formula & symmetry & case & theory & result \\
\hline
MgSnP2 & I-42d & - & ML-r2SCAN+rVV10 & average lattice thermal conductivity κ$_{L}$ at 300 K without isotope scattering (Boltzmann transport equation, r2SCAN) 20.6 W m-1 K-1 \\
Ho3 Pr1 S6 & #11 & at 300 K & ML-DFT (r2SCAN) & isotopically pure lattice thermal conductivity 3.5 W m-1 K-1 \\
K2 Ni1 Se2 & #71 & - & ML-r2SCAN+rVV10 & average lattice thermal conductivity κ$_{L}$ at 300 K without isotope scattering (Boltzmann transport equation, r2SCAN) 3.5 W m-1 K-1 \\
Fe1 Ni8 O16 Zn7 & #166 & at 300 K & ML-r2SCAN+U & isotopically pure lattice thermal conductivity 12.4 W m-1 K-1 \\
Mg2Si2As3P & C2 & - & ML-r2SCAN+rVV10 & average lattice thermal conductivity κ$_{L}$ at 300 K without isotope scattering (Boltzmann transport equation, r2SCAN) 17.7 W m-1 K-1 \\
Dy2ErO2F5 & P-1 & at 300 K & ML-DFT (r2SCAN) & isotopically pure lattice thermal conductivity 2.50 W m-1 K-1 \\
C$_{8}$H$_{6}$N$_{2}$O & #14 & - & ML-r2SCAN+rVV10 & average lattice thermal conductivity κ$_{L}$ at 300 K without isotope scattering (Boltzmann transport equation, r2SCAN) 2.08 W m-1 K-1 \\
Ba1 O4 Sr1 Zr1 & #8 & at 300 K & ML-r2SCAN+U & isotopically pure lattice thermal conductivity 2.26 W m-1 K-1 \\
K2 O6 Ru1 Ta1 & #65 & temperature: 300 & ML-DFT (r2SCAN) & average lattice thermal conductivity κ$_{L}$ at 300 K without isotope scattering (Boltzmann transport equation, r2SCAN) 8.6 W m-1 K-1 \\
Rb5Zn6SbSe4O19 & P63mc & - & ML-DFT (r2SCAN) & average lattice thermal conductivity κ$_{L}$ at 300 K without isotope scattering (Boltzmann transport equation, r2SCAN) 0.76 W m-1 K-1 \\
Cs5 K1 O7 Ti2 & #4 & - & ML-DFT (r2SCAN) & average lattice thermal conductivity κ$_{L}$ at 300 K without isotope scattering (Boltzmann transport equation, r2SCAN) 0.51 W m-1 K-1 \\
silicon sesquitelluride & #148 & temperature: 300 & ML-r2SCAN+D4 & average lattice thermal conductivity κ$_{L}$ at 300 K without isotope scattering (Boltzmann transport equation, r2SCAN) 0.78 W m-1 K-1 \\
Ag3 As11 Si8 & #116 & at 300 K & ML-DFT (r2SCAN) & isotopically pure lattice thermal conductivity 1.17 W m-1 K-1 \\
Cs9Rb3Ag4Te8 & P21/c & temperature: 300 & ML-DFT (r2SCAN) & average lattice thermal conductivity κ$_{L}$ at 300 K without isotope scattering (Boltzmann transport equation, r2SCAN) 0.240 W m-1 K-1 \\
Ca1 H3 K1 & #221 & at 300 K & ML-DFT (r2SCAN) & isotopically pure lattice thermal conductivity 6.6 W m-1 K-1 \\
Be1 S2 & #205 & - & ML-DFT (r2SCAN) & average lattice thermal conductivity κ$_{L}$ at 300 K without isotope scattering (Boltzmann transport equation, r2SCAN) 11.7 W m-1 K-1 \\
Ba2 Mg1 Sb2 & #72 & - & ML-DFT (r2SCAN) & average lattice thermal conductivity κ$_{L}$ at 300 K without isotope scattering (Boltzmann transport equation, r2SCAN) 1.51 W m-1 K-1 \\
Ge1 S6 Sc3 & #148 & at 300 K & ML-DFT (r2SCAN) & isotopically pure lattice thermal conductivity 3.5 W m-1 K-1 \\
anhydrous calcium sulfate & #204 & temperature: 300 & ML-DFT (r2SCAN) & average lattice thermal conductivity κ$_{L}$ at 300 K without isotope scattering (Boltzmann transport equation, r2SCAN) 2.36 W m-1 K-1 \\
La2Mg3AlAgO8 & P-1 & at 300 K & ML-DFT (r2SCAN) & isotopically pure lattice thermal conductivity 2.62 W m-1 K-1 \\
Al1 Mo5 O9 & #216 & at 300 K & ML-r2SCAN+U & isotopically pure lattice thermal conductivity 23.3 W m-1 K-1 \\
In1 N2 Ta1 & #33 & at 300 K & ML-DFT (r2SCAN) & isotopically pure lattice thermal conductivity 4.8 W m-1 K-1 \\
Be2 S5 Sc1 Sm1 & #62 & temperature: 300 & ML-r2SCAN+rVV10 & average lattice thermal conductivity κ$_{L}$ at 300 K without isotope scattering (Boltzmann transport equation, r2SCAN) 2.90 W m-1 K-1 \\
Bi1 Br1 Cl1 O2 Tm1 & #156 & temperature: 300 & ML-r2SCAN+D4 & average lattice thermal conductivity κ$_{L}$ at 300 K without isotope scattering (Boltzmann transport equation, r2SCAN) 6.5 W m-1 K-1 \\
Cd4 Ge2 S5 Te3 & #112 & - & ML-r2SCAN+rVV10 & average lattice thermal conductivity κ$_{L}$ at 300 K without isotope scattering (Boltzmann transport equation, r2SCAN) 1.71 W m-1 K-1 \\
Mn1 O6 Sc2 Sr1 & #2 & at 300 K & ML-r2SCAN+U & isotopically pure lattice thermal conductivity 5.8 W m-1 K-1 \\
TlLuGeS3 & P21/m & at 300 K & ML-r2SCAN+rVV10 & isotopically pure lattice thermal conductivity 1.23 W m-1 K-1 \\
Mn2 O9 Ra2 Se3 Te2 & #2 & at 300 K & ML-r2SCAN+U & isotopically pure lattice thermal conductivity 1.02 W m-1 K-1 \\
As3 In5 Se3 & #25 & - & ML-r2SCAN+rVV10 & average lattice thermal conductivity κ$_{L}$ at 300 K without isotope scattering (Boltzmann transport equation, r2SCAN) 3.4 W m-1 K-1 \\
Ge3 O8 Zr1 & #65 & temperature: 300 & ML-DFT (r2SCAN) & average lattice thermal conductivity κ$_{L}$ at 300 K without isotope scattering (Boltzmann transport equation, r2SCAN) 18.4 W m-1 K-1 \\
Al1 As2 In3 P2 & #121 & at 300 K & ML-DFT (r2SCAN) & isotopically pure lattice thermal conductivity 24.5 W m-1 K-1 \\
Fe2 O4 Sr1 & #55 & temperature: 300 & ML-DFT (r2SCAN) & average lattice thermal conductivity κ$_{L}$ at 300 K without isotope scattering (Boltzmann transport equation, r2SCAN) 4.9 W m-1 K-1 \\